Machine-learning estimates, not calculations

4H-SiC, nearest-neighbor pair of Si substituting for C and Bi at a Si site
functional: surrogate HSE06
binding energy (attraction positive) for Bi_Si(+1) + Si_C(0) → Bi_Si–Si_C(+1): 0.16 eV

monoclinic HfO2, Cu_Hf-Li_Hf pair
functional: estimated HSE06
binding energy (positive if they attract) (Cu_Hf(0) + Li_Hf(+1) → Cu_Hf–Li_Hf(+1)): 1.07 eV

wurtzite ZnO [P63mc], Ni on Zn's site next to a vacancy of O
functional: ML-estimated HSE06
binding energy (positive if they attract) (between neutral defects): 0.1 eV

wurtzite GaN, nearest-neighbour configuration of the Hf_Ga substitutional defect and the C-on-Ga substitution
functional: ML-predicted HSE06
binding energy (positive if they attract) (between neutral defects): 0.73 eV

bixbyite Y2O3, nearest-neighbor pair of a Be atom at an interstitial site and Nb replacing an Y atom
functional: surrogate HSE06
pair binding energy (Nb_Y(0) + Be_i(0) → Nb_Y–Be_i(0)): 0.52 eV

HfSiO4 [I41/amd], Al on Hf's site next to Y on Si's site
functional: ML-HSE06
remark: shallow levels aren't counted
(+1/0) level measured from the valence band maximum: 0.61 eV

β-Ga2O3, first-neighbour pair formed by interstitial O and the Sc_Ga substitutional defect
functional: ML-estimated HSE06
Fermi-level-dependent binding energy at the host's own trapped hole's level: 0.61 eV

silicon, Lu_Si-Fe_i complex
functional: surrogate HSE06
remark: shallow levels aren't counted
transition level below conduction band (+1/0): 0.7 eV

alpha-Al2O3, K interstitial paired with Si substituting for Al at nearest-neighbour distance
functional: ML-estimated HSE06
binding energy (positive if they attract) (Si_Al(-1) + K_i(+1) → Si_Al–K_i(0)): 1.41 eV

CaF2 [Fm-3m], Sb_Ca-H_i pair
functional: ML-predicted HSE06
pair binding energy (Sb_Ca(+1) + H_i(-1) → Sb_Ca–H_i(0)): 2.03 eV

baddeleyite (ZrO2), Cl substituting for O directly beside the Nb-on-Zr substitution
functional: ML-estimated HSE06
remark: shallow levels aren't counted
-1/-2 level relative to the VBM: 5.14 eV

quartz-type GeO2, complex of substitutional Sr on the Ge sublattice and interstitial Cl
functional: ML-estimated HSE06
binding energy evaluated at mid-gap: 2.76 eV

cubic GaAs, Cl_As-Be_i complex
functional: ML-HSE06
energy gain upon Cl_As(0) + Be_i(+2) → Cl_As–Be_i(+2): 0.74 eV

rutile SnO2, Li_Sn-Na_i complex
functional: ML-HSE06
binding energy for E_F pinned at the valence band's top: 0.25 eV

Ge [Fd-3m], vacancy-mediated W diffusion, diamond-cubic, on Ge's site, paired with a vacancy of Ge, charge 0
functional: estimated r2SCAN
rate-limiting migration barrier: 1.68 eV

α-quartz SiO2, B in place of one Si atom next to Se replacing an O atom
functional: ML-estimated HSE06
binding energy (attraction positive) for B_Si(0) + Se_O(0) → B_Si–Se_O(0): 2.38 eV

bixbyite In2O3, Fe-on-In substitution immediately neighbouring the In monovacancy
functional: ML-HSE06
reaction energy gain for Fe_In(0) + v_In(0) → Fe_In–v_In(0): 0.33 eV

rhombohedral LaAlO3, complex of Nb on the Al site and a Ni_i interstitial
functional: ML-HSE06
remark: shallow levels aren't counted
(0/-1) level measured from the valence band maximum: 5.23 eV

Si2N2O, C(i) with charge 0, orthorhombic
functional: ML-HSE06
migration barrier: 1.66 eV

A-type La2O3, aluminum in place of one lanthanum atom paired with an extra, interstitial chromium atom
functional: ML-HSE06
remark: shallow levels aren't counted
ε(-1/-2) referenced to the valence band edge: 4.91 eV

β-Si3N4, C-on-Si substitution with substitutional P on the N site as its nearest neighbour
functional: estimated HSE06
charge-neutral pair binding energy: 2.04 eV

bulk hexagonal BN, 1NN complex of Al on the B sublattice with Ag at a site normally held by B
functional: ML-HSE06
remark: shallow levels aren't counted
transition level above valence band (-1/-2): 3.06 eV

HfZrO4 [Pc], Bi interstitial in charge state +1, ordered ferroelectric
functional: surrogate r2SCAN
diffusion barrier: 1.35 eV